# Learned estimates of DFT results

ZrN(100) grown on HfSiO₄(101) by ML-r²SCAN+rVV10 (remark: this method failed a lab check) → work of separation 1.5 J/m²
ZrTe₂(0001) grown on LiB₃O₅(100) by ML-r²SCAN+rVV10 (remark: this method failed a lab check) → work of separation 0.2 J/m²
CuAl(001) grown on NbB₂(101̄1) by ML-r²SCAN+rVV10 (remark: this method failed a lab check) → work of separation 2.7 J/m²
CdAs₂(100) grown on cubic C(110) by ML-r²SCAN+rVV10 (remark: this method failed a lab check) → work of separation 1.9 J/m²
ErSb(100) grown on InP(111)A, fit 3 by ML-r²SCAN+rVV10 (remark: this method failed a lab check) → work of separation 1.0 J/m²
Se(101̄0) grown on TaBO₄(100) by ML-r²SCAN+rVV10 (remark: this method failed a lab check) → work of separation 0.3 J/m²
P6/mmm SrPd5(0001) on I4/mcm Ta2B(001) by ML-r²SCAN+rVV10 (remark: this method failed a lab check) → work of separation 5.4 J/m²
Y₄C₅(010) grown on Ag₂ZnSnS₄(001) by ML-r²SCAN+rVV10 (remark: this method failed a lab check) → work of separation 2.3 J/m²
MgGeN₂(010) grown on LiBr(100) by ML-r²SCAN+rVV10 (remark: this method failed a lab check) → work of separation 0.9 J/m²
F-43m ZnS(110) on P63/mmc Ti3Al(0001) by ML-r²SCAN+rVV10 (remark: this method failed a lab check) → work of separation 2.4 J/m²
P-3m1 BaMg2As2(0001) on I41/amd NbBO4(110), fit 2 by ML-r²SCAN+rVV10 (remark: this method failed a lab check) → work of separation 0.7 J/m²
PbO(100) grown on Ge(110), fit 2 by ML-r²SCAN+rVV10 (remark: this method failed a lab check) → work of separation 0.3 J/m²